Machine-learning estimates, not calculations

crystal	functional	remark	work of separation W_sep [J m-2]
Cr5B3(101) (I4/mcm) covered by Mo2GaC(0001) (P6_3/mmc)	ML-predicted r2SCAN+rVV10	-	5.77
P63/mmc Zr(0001) on P-3m1 Ge2As2Te5(0001)	ML-predicted r2SCAN+rVV10	this method failed a lab check: work of separation	2.15
Mo5Si3(101) (I4/mcm) covered by ScS(100) (Fm-3m)	ML-predicted r2SCAN+rVV10	-	2.05
Ni3C(01-12) (R-3c) covered by Ti3AlC(111) (Pm-3m)	ML-predicted r2SCAN+rVV10	-	4.75
ScS(100) (Fm-3m) covered by ZrTe3(001) (P2_1/m)	ML-predicted r2SCAN+rVV10	-	0.78
YNi2(111) (Fd-3m) covered by CoSi(100) (P2_13)	ML-predicted r2SCAN+rVV10	-	3.34
V2GaC(10-10) (P6_3/mmc) covered by Cr3Si(110) (Pm-3n)	ML-predicted r2SCAN+rVV10	-	3.37
Pmmn Cu3Al(001) on Pna21 CdP2(100)	ML-predicted r2SCAN+rVV10	this method failed a lab check: work of separation	1.28
Pbcn W2C(111) on P6/mmm ThIr5(11-21)	ML-predicted r2SCAN+rVV10	-	4.9
P63/mmc Ru2B3(10-12) on Fm-3m Ir(110)	ML-predicted r2SCAN+rVV10	-	4.63
Ta3N5(001) (Cmcm) covered by V2GaC(0001) (P6_3/mmc)	ML-predicted r2SCAN+rVV10	this method failed a lab check: work of separation	4.09
LaH2(110) (Fm-3m) covered by PdSi(101) (Pnma)	ML-predicted r2SCAN+rVV10	-	1.68
Rb2Se(111) (Fm-3m) covered by Pd3Te2(021) (Cmcm)	ML-predicted r2SCAN+rVV10	this method failed a lab check: work of separation	0.57
La4Ti3O12(10-14) (R-3) covered by LaCd(100) (Pm-3m)	ML-predicted r2SCAN+rVV10	this method failed a lab check: work of separation	1.71
P63/mmc BaAgSb(10-12) on P4/mmm K2PtCl4(111)	ML-predicted r2SCAN+rVV10	-	0.57
Pt3Sn(111) on Ta-ended Ta2N(0001) (ε-Fe2N structure)	ML-predicted r2SCAN+rVV10	this method has passed no lab check, and failed one on pairs that react	5.52
CuI(110) (F-43m) covered by Nb2Se3(10-1) (P2_1/m)	ML-predicted r2SCAN+rVV10	this method failed a lab check: work of separation	0.25
Cu3TaS4(110) (P-43m) covered by MnPd(101) (P4/mmm)	ML-predicted r2SCAN+rVV10	this method failed a lab check: work of separation	1.54
SrS(100) (Fm-3m) covered by SnS(100) (Pnma)	ML-predicted r2SCAN+rVV10	-	0.38
Nb2Se9(001) (P-1) covered by Ru(10-10) (P6_3/mmc)	ML-predicted r2SCAN+rVV10	this method failed a lab check: work of separation	2.89
R-3m MoB2(10-11) on Pnma PtSi(100)	ML-predicted r2SCAN+rVV10	-	3.76
NdB3O6(10-1) (C2/c) covered by GaAs(100) (F-43m)	ML-predicted r2SCAN+rVV10	-	0.47
ZrSi2(010) (Cmcm) covered by LiPd(10-10) (P-6m2)	ML-predicted r2SCAN+rVV10	-	3.73
Ga(100) (Cmce) covered by Rh2P(111) (Fm-3m)	ML-predicted r2SCAN+rVV10	-	2.34